Ag3Ga3Te4Se2 [C2, no. 5], N-for-Te substitution
functional: ML-DD-RSH-CAM
remark: further charges may be stable
(0/-) defect level above the top of the valence band: 0.02 eV

zinc diphosphide (ZnP2) [P21/c, no. 14], C-for-P substitution
functional: ML-r2SCAN with HSE06 band edges
remark: further charges may be stable
(0/-) defect level above the top of the valence band: 0.42 eV

Mg2CdCaSe4 [I-42m, no. 121], Ca vacancy
functional: ML-DD-RSH-CAM
remark: further charges may be stable
(0/-) defect level above the top of the valence band: 1.76 eV

MgCd4S5 [I-4], N on S's site
functional: ML-r2SCAN+rVV10 with HSE06 band edges
remark: further charges may be stable
(0/-) defect level above the top of the valence band: 0.78 eV